These notes report only estimates from a machine-learned model of what the named methods would give, not calculations or measurements. Some random noise has been added.

System: Hf on Ge's site next to vanadium on Si's site in zinc-blende SiGe (F-43m, an ordered alloy); functional: ML-estimated hybrid DFT (HSE06); binding energy of the complex (neutral defects, isolated defects minus complex): 1.7 eV.
For a system consisting of the Niᵢ–C(Ge) center in zincblende Si₀.₅Ge₀.₅ (an ordered alloy), the ML-estimated hybrid DFT (HSE06) pair binding energy for neutral pair from neutral constituents (isolated defects minus complex) is 0.2 eV.
According to ML-estimated hybrid DFT (HSE06), the pair binding energy (energy cost of separating the pair) for neutral defects for the Fe_{Si}-P_{Ge} complex in zinc blende SiGe (chemically ordered alloy) equals about 2.3 eV.
Density functional theory with ML-estimated hybrid DFT (HSE06) puts the E<sub>b</sub> (neutral defects, energy cost of separating the pair) for the Zr<sub>Si</sub>–Mn<sub>i</sub> complex in zinc-blende SiGe (an ordered alloy) at 1.12 eV.
We report the ML-estimated hybrid DFT (HSE06) binding energy of the complex for neutral defects (> 0 is attractive) for the (Ba_Ge–Co_i) defect complex in zinc-blende Si0.5Ge0.5 (F-43m, #216, ordered alloy phase) as about 2.7 eV.
